Surrogate-model predictions

4H-carborundum (P63mc), (B(Si)–Sc(C)) defect complex by ML-estimated HSE06 hybrid DFT (remark: shallow levels aren't counted) => (1-/2-) level relative to the valence band maximum 2.73 eV
monoclinic HfO2 (P21/c), N on O's site next to P on O's site by ML-estimated HSE06 hybrid DFT (remark: shallow levels aren't counted) => (2+/0) level relative to the valence band maximum 2.97 eV
α-gallium(III) nitride, (As(N)–Cu(i)) defect complex by ML-predicted HSE06 hybrid DFT (remark: shallow levels aren't counted) => (1+/1-) level relative to the valence band maximum 3.04 eV
monoclinic zirconium oxide, (Hf(Zr)–Li(Zr)) defect complex by ML-estimated HSE06 hybrid DFT (remark: shallow levels aren't counted) => acceptor ionization energy (0/1-) 1.08 eV